Estimates, from a fitted model

# ML-estimated cell parameter c [nm]; ML-estimated atomic volume Ω [Å³]; ML-estimated enthalpy of formation [eV/atom]; ML-estimated bulk modulus [GPa]
YV$_{6}$Al$_{6}$ (#191): 0.563 15.64 -0.32 130
I4/mmm ZrGa8Cu4Si: 0.876 15.12 -0.25 110
I41/amd ZrPb: 0.840 23.3 -0.44 90
Hf$_{2}$In (#194): 0.654 21.7 -0.29 110
Cs$_{5}$Cd$_{2}$H$_{5}$Br$_{4}$ (#140): 1.317 30.2 -1.02 13
R-3 Li3Ag3W2O6Br6: 1.286 19.82 -1.45 28
P-62m TiPdSn: 0.606 19.10 -0.65 120
Li$_{2}$CdSn$_{0.97}$Se$_{4}$Ge$_{0.03}$ (#121): 1.199 25.7 -0.87 36
R-3c ScTe6O6: 1.325 19.20 -1.30 40
Li$_{0.7}$La$_{0.3}$TiO$_{3}$ (#167): 1.491 10.63 -3.23 160
P4/nmm Ca0.04Ba0.96NiB0.97N0.94: 1.021 15.39 -0.76 90
R-3m Dy2Al6Sn4Pt: 4.115 22.7 -0.55 79
SrSb$_{2}$Rh$_{2}$ (#139): 1.229 22.2 -0.74 66
BGeHo (#186): 0.634 15.85 -0.74 120
P-4m2 Zr2InSb3: 0.933 24.1 -0.65 80
PbSb (#166): 0.913 30.8 -0.10 44
GdCu$_{4.1}$Ni$_{0.9}$ (#191): 0.4859 14.53 -0.19 110
P41212 Yb3Fe2: 0.802 24.2 -0.03 44
P4/nmm TbTi2Hg2: 0.845 20.8 -0.31 90
P6/mmm DyCo4B: 0.590 12.46 -0.32 170
Al₈CoEr₂ (P4/mmm, tetragonal): 0.995 17.83 -0.43 90
Ca₃CeRu₂O₉ (P6₃/mmc, hexagonal): 1.126 12.55 -2.58 140
CsCrS$_{2}$ (#166): 2.383 23.3 -1.16 53
Cs$_{2}$NaScF$_{6}$ (#166): 1.386 17.78 -3.60 35